Properties predicted by machine learning for materials that may not exist (not simulated directly):

With ML-r²SCAN, we obtain for Zr3TiSnPb3O12 [P21/c] a static εr of 58.4.
Calculations on CsMoO8P2 [P21/c] with ML-r2SCAN+U, with HSE06's ε∞ yield a static εr of 6.6.
With ML-r²SCAN, we obtain for nickel tungstate (NiWO4) [P2/c] a static εr of 15.1.
With ML-r²SCAN, we obtain for KRbMo2O7 [Cmcm] a static εr of 7.8.
Calculations on CdCaSe2 [P-4m2] with ML-HSEsol yield a static εr of 7.6.
With ML-r2SCAN+U, we obtain for lithium iron arsenate (LiFeAsO4) [Pc] a static εr of 7.6.
Calculations on ScLiGe2O6 [R-3] with ML-PBE0 yield a static εr of 13.3.
With ML-r2SCAN+U and PBEsol+U, we obtain for FeAsO3 [R-3] a static εr of 10.9.